These calculated values have been blurred a little, so none is exact

approximate DFT (r2SCAN) run on β-Ga2O3, Ni diffusing interstitially, q = +2, unpaired electrons: 2 finished: energy barrier for migration along [0 1 0] = 0.18 eV
approximate DFT (r2SCAN) run on zinc-blende CdTe, Na–vacancy pair moving on the Cd sublattice, q = -3 (remark: The guest and the vacancy have formal charges of one sign, so they may repel, and be kept together only by the definition; In r2SCAN a form with the empty site further from the guest, or the host further rearranged, lies up to 0.2 eV below the lowest compact form) finished: three-dimensional migration energy = 1.42 eV
approximate DFT (r2SCAN) run on monoclinic HfO2, Cu diffusing interstitially, q = +2, unpaired electrons: 1 finished: three-dimensional migration energy = 3.27 eV
approximate hybrid DFT (HSE06) run on θ-Al2O3, Fe–vacancy pair moving on the Al sublattice, q = -3, unpaired electrons: 5 finished: energy barrier for migration along [0 1 0] = 2.44 eV